Estimated by a model fitted to DFT

Os(0001) in contact with SiO2(100) (rutile structure) was studied in estimated r2SCAN+rVV10 (remark: this method failed a lab check: a work of adhesion's change between two substrates), where its ideal work of separation (W_sep) equals 0.46 J/m2.
cubic InSb(110) deposited on orthorhombic NdRhO3(001) was studied in estimated r2SCAN+rVV10, where its separation work equals 1.17 J/m2.
I4/mcm Ni2B(101) on I41md NbP(103) was studied in estimated r2SCAN+rVV10, where its separation work equals 3.27 J/m2.
Within estimated r2SCAN+rVV10, P4/mmm CoPt(100) on I-42m Cu2CdGeTe4(001) (remark: this method failed a lab check: work of separation) is found to have a separation work of 2.23 J/m2.
P63/mmc Zn(0001) on Fm-3m Pb(100) was studied in estimated r2SCAN+rVV10, where its separation work equals 0.93 J/m2.
P63/mmc PtSn(10-10) on Pm-3m RuAl(100) was studied in estimated r2SCAN+rVV10, where its separation work equals 3.35 J/m2.
orthorhombic Ni2Si(100) deposited on cubic LaPb3(110) was studied in estimated r2SCAN+rVV10, where its separation work equals 2.32 J/m2.
cubic YPd3(110) deposited on orthorhombic LaYO3(110) was studied in estimated r2SCAN+rVV10 (remark: this method failed a lab check: work of separation), where its separation work equals 1.6 J/m2.
cubic VH2(111) deposited on trigonal BaSb2O6(10-11) was studied in estimated r2SCAN+rVV10 (remark: this method failed a lab check: work of separation), where its separation work equals 1.86 J/m2.
orthorhombic PtSi(100) deposited on rhombohedral CaSnO3(01-12) was studied in estimated r2SCAN+rVV10 (remark: this method failed a lab check: work of separation), where its separation work equals 1.7 J/m2.
Within estimated r2SCAN+rVV10, orthorhombic WP2(111) deposited on cubic Cu(111) is found to have a separation work of 2.61 J/m2.
tetragonal Ti4O5(001) deposited on cubic Nb(100) was studied in estimated r2SCAN+rVV10, where its separation work equals 3.03 J/m2.
Pnnm NiSb2(101) on Cmcm LaRh(001) was studied in estimated r2SCAN+rVV10, where its separation work equals 2.09 J/m2.
cubic Lu2Sn2O7(110) deposited on orthorhombic Y3TaO7(100) was studied in estimated r2SCAN+rVV10, where its separation work equals 1.44 J/m2.
rhombohedral CaCN2(01-12) deposited on cubic KBr(110) was studied in estimated r2SCAN+rVV10, where its separation work equals 0.45 J/m2.
cubic NbC(100) deposited on cubic TaN(100) was studied in estimated r2SCAN+rVV10, where its separation work equals 3.5 J/m2.
tetragonal Zr3Ge(100) deposited on cubic YIr2(100) was studied in estimated r2SCAN+rVV10, where its separation work equals 4.36 J/m2.
Within estimated r2SCAN+rVV10, hexagonal Cr2AlC(0001) deposited on cubic AcH2(111) is found to have a separation work of 2.2 J/m2.
hexagonal Nb2AlC(0001) deposited on cubic NbN(100) was studied in estimated r2SCAN+rVV10, where its separation work equals 3.47 J/m2.
Within estimated r2SCAN+rVV10, tetragonal Ta2Ni(110) deposited on orthorhombic ThSe2(101) (remark: this method failed a lab check: work of separation) is found to have a separation work of 2.38 J/m2.
Na(110) in contact with ZnTiO3(10−14) (ilmenite type) was studied in estimated r2SCAN+rVV10 (remark: this method failed a lab check: a work of adhesion's change between two substrates), where its ideal work of separation (W_sep) equals 1.15 J/m2.
Pm-3m RbCaF3(110) on I-42d CdSnAs2(110) was studied in estimated r2SCAN+rVV10, where its separation work equals 0.75 J/m2.
trigonal IrGe4(10-11) deposited on tetragonal SnO2(100) was studied in estimated r2SCAN+rVV10 (remark: this method failed a lab check: work of separation), where its separation work equals 1.25 J/m2.
I4/mmm MoSi2(101) on P63/mmc Cd(10-10) was studied in estimated r2SCAN+rVV10, where its separation work equals 1.72 J/m2.